Learned estimates of DFT results for known or invented materials (not first-principles results):

When Na2ZrO3 in Pca2_1 is calculated with ML-r2SCAN, the formation energy per atom is -2.8 eV/atom.

When CdAl2Se4 in I-4 is calculated with ML-r²SCAN and r²SCAN+rVV10, the low-frequency dielectric constant is 8.

When Ba3Ca2Ag4 in C2/m is calculated with ML-r2SCAN (remark: without LO-TO splitting), the highest optical phonon frequency at Γ is 153 1/cm.

We ran an ML model of the study of adsorption in HSE06 (starting from r²SCAN+rVV10's structures) on the (111) surface of ScGa3O6 in P-1 and found that its hybrid-DFT (HSE06) adsorption energy for *S is 1.1 eV.

We ran ML-r²SCAN with HSE06 band edges on interstitial rubidium in Rb2Si4O9 in P6_3/m (remark: further charges may be stable) and found that its ε(0/+1) − Ev is 6.1 eV.

When LaLuO3/BiScO3 on Ba0.5Sr0.5ZrO3(001) is calculated with an ML model of a dielectric-dependent hybrid with spin–orbit coupling (remark: this method failed a lab check), the Ev(LaLuO3) - Ev(BiScO3) is -0.4 eV.

We ran ML-r2SCAN on Fe6CrO12 in P-1 (temperature: 300) and found that its average LTC at 300 K excluding isotope scattering, from r2SCAN Boltzmann transport calculations is 3 W/m-K.

We ran ML-r²SCAN with HSE06 band edges on N on O's site in Si5O(PO4)6 in R-3 (in the growth that favours it most) (remark: further charges may be stable) and found that its E_form (EF at midgap) is 1.3 eV.

We ran ML-PBEsol on Cu2Zn in I4/mmm and found that its ρ(300 K) is 3.6 uOhm cm.

We ran ML-r2SCAN on HfV7Ru2W2 in Amm2 and found that its plasma frequency is 3.7 eV.

We ran ML-r²SCAN+rVV10 with HSE06 band edges on an orthorhombic La3TaO7(110)/tetragonal Ba2CaWO6(112) junction, coincidence cell 3 and found that its Ev(La3TaO7) - Ev(Ba2CaWO6) is 0.9 eV.

We ran ML-r²SCAN+rVV10 on amorphous Y46Si24Ni22Hf8 oxide (remark: a learned potential made the glass) and found that its mass per unit volume is 5.0 g/cc.

We ran ML-r²SCAN+rVV10 on Mg2Ga2Te2S3 in P-3m1 and found that its hole effective mass mh* is 1.1 m_0.

When the GaAs/In0.1875Ga0.8125As0.25Sb0.75 heterojunction on InAs0.8125Sb0.1875(001) is calculated with ML-HSE06 with spin–orbit coupling (remark: this method failed a lab check), the Ec(In0.1875Ga0.8125As0.25Sb0.75) - Ec(GaAs) is 0.4 eV.

We ran an ML model of a dielectric-dependent hybrid with spin–orbit coupling on β-Al1.5In0.5O3/β-AlGaO3 on β-Al1.5In0.25Ga0.25O3(001) (remark: this method failed a lab check) and found that its Ev(β-Al1.5In0.5O3) - Ev(β-AlGaO3) is -0.1 eV.

When HfBP4SeS12 in R3 is calculated with ML-HSE06, the optical dielectric constant is 5.3.

We ran ML-RPBE on the (210) surface of La2Zn7Ge in P-4m2 and found that its DFT-RPBE adsorption energy E_ads of H is -0.2 eV.

When CaHfBr6 in P-31m is calculated with ML-HSE06, the estimated bandgap is 4.1 eV.

We ran ML-HSE06 on an indium vacancy in LaBiIn2Se4 in P2/m (remark: further charges may be stable) and found that its ε(−1/0) − Ev is 0.0 eV.

We ran ML-r²SCAN+rVV10 with HSE06 band edges on a cubic MgO(100)/orthorhombic PdSe2(001) junction and found that its Ev(MgO) - Ev(PdSe2) is -1.4 eV.

We ran ML-r²SCAN+rVV10 on Cs2K2OCl2 in I4/mmm and found that its incompressibility is 19 GPa.

When the Hf2Si/4H-SiC(000-1) interface is calculated with ML-r²SCAN with HSE06 band edges (remark: this method failed a lab check), the electron Schottky barrier is 1.0 eV.

When Ra2AgF8 in Immm is calculated with ML-HSE06, the estimated bandgap is 2.8 eV.

We ran ML-r2SCAN on La2Y2CoSnB4Rh10 in P4/mbm and found that its estimated bandgap is 0.0 eV.

When CaP2O7 in P4_2/m is calculated with ML-r²SCAN+U, the optical dielectric constant is 2.4.

We ran ML-r2SCAN on melt-quenched amorphous Si-Y-Ti-O (cation ratio Si:Y:Ti = 62:31:7) (remark: a learned potential made the glass) and found that its formation energy is -3.2 eV/atom.

We ran ML-r²SCAN with HSE06 band edges on cobalt replacing gallium in Ga2O3 in C2/m (remark: further charges may be stable) and found that its ε(−1/0) − Ev is 3.1 eV.

We ran ML-HSE06 on amorphous Si87Rh13 oxynitride with 40% N (remark: a learned potential made the glass) and found that its estimated gap with tail states is 3.4 eV.

When ZnCN2 in Pnma is calculated with ML-HSEsol, the estimated bandgap is 4.4 eV.

We ran ML-r2SCAN on YMg4Cu2 in P2 and found that its incompressibility is 55 GPa.

We ran ML-r²SCAN+U on K2NiO2(100) surface in C2/c and found that its surface energy γ is 0.3 J/m2.

We ran ML-r²SCAN+rVV10 on a tetragonal LaOF(001)/orthorhombic MgTi2O5(001) stack (remark: this method failed a lab check) and found that its separation work is 1.4 J/m2.